Fe(100)/LaRh(001) interface, fit 3
functional: ML-r2SCAN+rVV10
remark: this method failed a lab check
work of separation: 2.68 J m⁻²

RbBr(100)/AgCoO2(0001) interface
functional: ML-r2SCAN+rVV10
remark: this method failed a lab check
work of separation: 0.73 J m⁻²

CoGe2(111)/CoSi2(111) interface
functional: ML-r2SCAN+rVV10
remark: this method failed a lab check
work of separation: 2.50 J m⁻²

SrHg(110)/ZnO(10-10) interface
functional: ML-r2SCAN+rVV10
remark: this method failed a lab check
work of separation: 1.65 J m⁻²

Nb2B3(010)/PdSe2(001) interface
functional: ML-r2SCAN+rVV10
remark: this method failed a lab check
work of separation: 2.89 J m⁻²

P-3m1 Ag2F(01-11) on R-3 CaPtF6(01-12)
functional: ML-r2SCAN+rVV10
remark: this method failed a lab check
work of separation: 0.63 J m⁻²

P63/mmc NiSb(10-11) on Fd-3m Ge(100)
functional: ML-r2SCAN+rVV10
remark: this method failed a lab check
work of separation: 2.05 J m⁻²

fcc Co(100)/Zn2SnO4(100) [spinel (110)] interface
functional: ML-r2SCAN+rVV10
remark: this method failed a lab check
work of separation: 2.01 J m⁻²

CuAl(11-2)/KLuS2(10-14) interface, fit 3
functional: ML-r2SCAN+rVV10
remark: this method failed a lab check
work of separation: 0.89 J m⁻²

CaO2H2(0001)/ZnAl2Te4(100) interface
functional: ML-r2SCAN+rVV10
remark: this method failed a lab check
work of separation: 0.12 J m⁻²

CdF2(111)/B(11-20) interface
functional: ML-r2SCAN+rVV10
remark: this method failed a lab check
work of separation: 1.86 J m⁻²

KMgF3(100)/Te2SO7(010) interface
functional: ML-r2SCAN+rVV10
remark: this method failed a lab check
work of separation: 0.21 J m⁻²

Nb3B4(001)/NbBO4(110) interface, fit 2
functional: ML-r2SCAN+rVV10
remark: this method failed a lab check
work of separation: 2.49 J m⁻²

Ge4As2Te7(0001)/CaF2(111) interface
functional: ML-r2SCAN+rVV10
remark: this method failed a lab check
work of separation: 0.23 J m⁻²

Ibam Ba2ZnAs2(110) on R-3m Bi2Te3(0001)
functional: ML-r2SCAN+rVV10
remark: this method failed a lab check
work of separation: 0.46 J m⁻²

GdTaO4(001)/Zn2SnO4(001) [spinel (100)] interface
functional: ML-r2SCAN+rVV10
remark: this method failed a lab check
work of separation: 1.63 J m⁻²

CoGa(111)/NaBr(100) interface
functional: ML-r2SCAN+rVV10
remark: this method failed a lab check
work of separation: 0.67 J m⁻²

SnO2(110)/TbTe(100) interface
functional: ML-r2SCAN+rVV10
remark: this method failed a lab check
work of separation: 2.27 J m⁻²

Im-3m Fe(111) on P-1 HfZrO4(110) [baddeleyite (110)]
functional: ML-r2SCAN+rVV10
remark: this method failed a lab check
work of separation: 1.99 J m⁻²

BaTe(100)/Ti(0001) interface, fit 2
functional: ML-r2SCAN+rVV10
remark: this method failed a lab check
work of separation: 1.52 J m⁻²

NbP(103)/Bi4O7(100) interface, fit 2
functional: ML-r2SCAN+rVV10
remark: this method failed a lab check
work of separation: 1.26 J m⁻²

Fm-3m ZrN(100) on Pnma MoGe2(001)
functional: ML-r2SCAN+rVV10
remark: this method failed a lab check
work of separation: 2.41 J m⁻²

Fm-3m NbN(100) on P21/c Ag2SiS3(001)
functional: ML-r2SCAN+rVV10
remark: this method failed a lab check
work of separation: 0.84 J m⁻²

Fm-3m Pd(111) on P-31m SrSb2O6(10-11)
functional: ML-r2SCAN+rVV10
remark: this method failed a lab check
work of separation: 1.35 J m⁻²